Machine-learning estimates, not calculations

Crystal, Space group, System, Theory, Remark, Result
alpha-Al2O3, R-3c, Sb on Al's site next to interstitial C, estimated HSE06, shallow levels aren't counted, trap level Et − Ev (2−/4−) 7.7 eV
gallium nitride, -, Nb–Li defect pair (Nb_{Ga}–Li_{i}), ML-predicted HSE06, -, association energy (isolated defects minus complex) for (Nb_{Ga}-Li_{i})^{+} from Nb_{Ga}^{0} + Li_{i}^{+} 0.27 eV
monoclinic hafnium oxide, -, vacancy–O defect pair (V_{Hf}–O_{i}), estimated HSE06, -, association energy (isolated defects minus complex) for neutral defects 1.94 eV
4H-silicon carbide, -, Na–S defect pair (Na_{C}–S_{C}), ML-estimated HSE06, shallow levels aren't counted, trap level Et − Ev (4+/3+) 0.04 eV
rutile tin dioxide, -, Mo–Sb defect pair (Mo_{Sn}–Sb_{Sn}), ML-predicted HSE06, shallow levels aren't counted, trap level Et − Ev (2+/+) 2.32 eV
β-silicon nitride, No. 176, Be–P defect pair (Be_{Si}–P_{Si}), surrogate HSE06, -, association energy (isolated defects minus complex) for (Be_{Si}-P_{Si})^{3-} from Be_{Si}^{2-} + P_{Si}^{-} -0.5 eV
bixbyite indium oxide, -, "interstitial B diffusion, 1+ charge state", ML-HSE06, -, migration barrier 1.81 eV
2H-tungsten diselenide, -, Be–C defect pair (Be_{W}–C_{Se}), ML-predicted HSE06, -, association energy (isolated defects minus complex) for (Be_{W}-C_{Se})^{3-} from Be_{W}^{2-} + C_{Se}^{-} -0.65 eV
β-gallium oxide, No. 12, Fe–Nb defect pair (Fe_{Ga}–Nb_{Ga}), ML-estimated HSE06, -, association energy (isolated defects minus complex) for Fermi level at the host's own trapped hole's level -0.3 eV
cubic diamond (carbon), -, vacancy–Li defect pair (V_{C}–Li_{i}), ML-estimated HSE06, shallow levels aren't counted, trap level Et − Ev (+/0) 0.79 eV
quartz (silica), No. 154, Cd–Zr defect pair (Cd_{Si}–Zr_{Si}), ML-predicted HSE06, shallow levels aren't counted, trap level Et − Ev (0/−) 2.27 eV
monoclinic ZrO2, P21/c, Al on Zr's site next to interstitial Co, ML-estimated HSE06, shallow levels aren't counted, trap level Et − Ev (−/2−) 5.07 eV
diamond cubic Si, Fd-3m, "Pt on Si's site next to interstitial vanadium (V, which isn't a vacancy)", surrogate HSE06, -, association energy (isolated defects minus complex) for EF at the VBM 0.41 eV
IGZO, No. 10, "H–N defect pair (H_{i}–N_{i}), atomically ordered alloy", estimated HSE06, -, association energy (isolated defects minus complex) for (H_{i}-N_{i})^{2+} from H_{i}^{+} + N_{i}^{+} 0.11 eV
gallium arsenide, -, "interstitial Zr diffusion, neutral charge state", estimated r2SCAN, -, migration barrier 1.72 eV
argutite (germanium dioxide), -, C–Ni defect pair (C_{Ge}–Ni_{Ge}), ML-HSE06, shallow levels aren't counted, trap level Et − Ev (−/2−) 1.9 eV
TiO2, P42/mnm, "Te migration by the vacancy mechanism, rutile, on O's site, paired with a vacancy of O, charge +2", estimated r2SCAN, -, migration barrier 2.07 eV
ordered Hf0.5Zr0.5O2, No. 7, "C–Zn defect pair (C_{O}–Zn_{Zr}), atomically ordered alloy", surrogate HSE06, shallow levels aren't counted, trap level Et − Ev (4+/2+) 2.66 eV
gallium antimonide, -, Te–N defect pair (Te_{Sb}–N_{i}), estimated HSE06, -, association energy (isolated defects minus complex) for (Te_{Sb}-N_{i})^{0} from Te_{Sb}^{+} + N_{i}^{-} 0.57 eV
ceria (CeO2), Fm-3m, Al on Ce's site next to Sn on Ce's site, ML-HSE06, -, association energy (isolated defects minus complex) for neutral defects 0.37 eV
CuAu-I ordered InGaAs2, P-4m2, "Al on Ga's site next to interstitial Li, an ordered alloy", estimated HSE06, -, association energy (isolated defects minus complex) for (Al_{Ga}-Li_{i})^{+} from Al_{Ga}^{0} + Li_{i}^{+} -0.06 eV
diamond-cubic Ge, Fd-3m, In on Ge's site next to Pd on Ge's site, ML-estimated HSE06, -, association energy (isolated defects minus complex) for (In_{Ge}-Pd_{Ge})^{2-} from In_{Ge}^{-} + Pd_{Ge}^{-} 0.07 eV
copper, -, vacancy-assisted diffusion of substitutional vanadium on Cu sites, surrogate r2SCAN, -, migration barrier 0.74 eV
ZnS, F-43m, "Be migration by the vacancy mechanism, zinc-blende, on Zn's site, paired with a vacancy of Zn, charge -2", ML-predicted r2SCAN, -, migration barrier 1.51 eV